Calculated results with some random noise added

- 3C-SiC in #216, Sn_i migration, charge state +2: approximate r2SCAN (remark: The final single points moved r2SCAN's barrier by +0.29 eV, so it depends on the k-points, or on which electronic state a run finds; In r2SCAN another form that isn't compact lies up to 0.3 eV below the one that the barrier counts from; At the lowest form or the saddle a carrier is only weakly bound, and spreads over much of the supercell; At the highest saddle the closed shell isn't the lowest electronic state) three-dimensional migration energy 3.96 eV
- ferroelectric orthorhombic HfO2, nearest-neighbor Si_Hf–Zr_Hf pair: approximate HSE06 E_bind (positive = bound) for Fermi level at the conduction band minimum -0.43 eV
- alpha-Al2O3 in #167, nearest-neighbor Ge_Al–Zr_Al pair: approximate HSE06 (−/2−) double acceptor level above the valence band 7.01 eV
- AlN, nearest-neighbor O_N–V_N pair: approximate HSE06 (remark: O_N–v_N(+4) may not be converged) E_bind (positive = bound) for O_N[+] + V_N[3+] ⇌ (O_N-V_N)[4+] -1.14 eV
- InP, nearest-neighbor Cd_In–Mg_In pair: approximate HSE06 (remark: the host may rearrange around Cd_In–Mg_In(0)) E_bind (positive = bound) for neutral defects 0.49 eV
- rutile TiO2 in P42/mnm, Ga on Ti's site next to Mg on Ti's site: approximate HSE06 (remark: sensitive to the host's soft mode; Ga_Ti–Mg_Ti(0) may not be converged) E_bind (positive = bound) for neutral defects 0.49 eV
- rhombohedral perovskite LaAlO3, nearest-neighbor Hf_Al–Mg_Al pair: approximate HSE06 E_bind (positive = bound) for neutral defects 4.82 eV
- GaN, nearest-neighbor Ca_Ga–Mn_Ga pair: approximate HSE06 E_bind (positive = bound) for Ca_Ga[−] + Mn_Ga[0] ⇌ (Ca_Ga-Mn_Ga)[−] 0.57 eV
- quartz (SiO2) in #154, nearest-neighbor Ge_Si–S_O pair: approximate HSE06 (remark: Ge_Si–S_O(+3) may not be converged; the host may rearrange around Ge_Si–S_O(+3); S_O(+2) may not be converged; the host may rearrange around S_O(+2)) E_bind (positive = bound) for Fermi level at the valence band maximum 1.17 eV
- rutile SnO2, nearest-neighbor Al_Sn–In_Sn pair: approximate HSE06 E_bind (positive = bound) for Al_Sn[−] + In_Sn[−] ⇌ (Al_Sn-In_Sn)[2−] -0.67 eV
- bixbyite In2O3 in Ia-3, N on O's site next to Zn on In's site: approximate HSE06 E_bind (positive = bound) for N_O[3+] + Zn_In[−] ⇌ (N_O-Zn_In)[2+] 2.22 eV
- HfZrO4 in Pc, Mg on Hf's site next to interstitial H, an ordered alloy: approximate HSE06 (remark: the host may rearrange around Mg_Hf(0)) E_bind (positive = bound) for neutral defects 5.16 eV
- HfSiO4 in #141, nearest-neighbor N_O–V_O pair: approximate HSE06 E_bind (positive = bound) for N_O[−] + V_O[2+] ⇌ (N_O-V_O)[+] 1.31 eV
- ZrSiO4 in I41/amd, S migration by the interstitial mechanism, zircon-type, charge +2: approximate r2SCAN migration energy (Em) parallel to [0 0 1] 1.35 eV
- β-Ga2O3, nearest-neighbor Ca_Ga–Li_i pair: approximate HSE06 E_bind (positive = bound) for Ca_Ga[0] + Li_i[+] ⇌ (Ca_Ga-Li_i)[+] 0.11 eV
- bixbyite Y2O3 in #206, Mg_i migration, charge state +2: approximate r2SCAN three-dimensional migration energy 1.12 eV